NbN on ZnTe(110)
functional: ML-r2SCAN meta-GGA
interface energy: 0.59 J/m²

AuIn2 on GaN(10-10)
functional: ML-r2SCAN meta-GGA
interface energy: 1.54 J/m²

Zr3Cu4Si2 on InAlP2(001)
functional: ML-r2SCAN meta-GGA
interface energy: -0.03 J/m²

MoP on 3C-SiC(001)
functional: ML-r2SCAN meta-GGA
interface energy: 1.88 J/m²

ScPd on BeTe(001)
functional: ML-r2SCAN meta-GGA
interface energy: 0.07 J/m²

Ag3Sn on CdZnTe2(001)
functional: ML-r2SCAN meta-GGA
interface energy: 0.52 J/m²

ZrNi2Ga on Si(111)
functional: ML-r2SCAN meta-GGA
interface energy: -0.22 J/m²

Ta2Co on β-Ga2O3(001)
functional: ML-r2SCAN meta-GGA
interface energy: -0.61 J/m²

Ni2B on diamond(110)
functional: ML-r2SCAN meta-GGA
interface energy: 4.10 J/m²

NbO on ZnSe(001)
functional: ML-r2SCAN meta-GGA
interface energy: -0.83 J/m²

TiSi2 on CdSe(000-1)
functional: ML-r2SCAN meta-GGA
interface energy: 0.55 J/m²

PtPb4 on Si(110)
functional: ML-r2SCAN meta-GGA
interface energy: 0.58 J/m²

AuGa2 on GaN(0001)
functional: ML-r2SCAN meta-GGA
interface energy: 1.27 J/m²

Ta5As4 on diamond(100)
functional: ML-r2SCAN meta-GGA
interface energy: 4.33 J/m²

Mg5Ga2 on ZnTe(001)
functional: ML-r2SCAN meta-GGA
interface energy: -0.15 J/m²

MoNi3 on InAlP2(110)
functional: ML-r2SCAN meta-GGA
interface energy: 0.55 J/m²

Hf5Ga3 on SiGe(100)
functional: ML-r2SCAN meta-GGA
interface energy: 0.18 J/m²

ZrOs2 on c-BN(001)
functional: ML-r2SCAN meta-GGA
interface energy: 3.34 J/m²

Cr on Si(001), with segregated Ge
functional: ML-r2SCAN meta-GGA
interface energy: 1.11 J/m²

Pt2Ge on ZnS(110)
functional: ML-r2SCAN meta-GGA
interface energy: 1.09 J/m²

Ni2In on ZnSe(110)
functional: ML-r2SCAN meta-GGA
interface energy: 0.48 J/m²

PtCoO2 on BeTe(110)
functional: ML-r2SCAN meta-GGA
interface energy: -2.69 J/m²

AuSn on Ga2AsP(001)
functional: ML-r2SCAN meta-GGA
interface energy: 0.72 J/m²

MoB on diamond(110)
functional: ML-r2SCAN meta-GGA
interface energy: 4.55 J/m²